Values estimated by a neural network for possibly hypothetical materials (not simulated directly):

| crystal | space group | theory | ε$_{2}$ at 2 eV excluding the intraband (Drude) term |
|---|---|---|---|
| CuBa$_{2}$P$_{2}$ | No. 12 | ML-r2SCAN+rVV10 | 10.5 |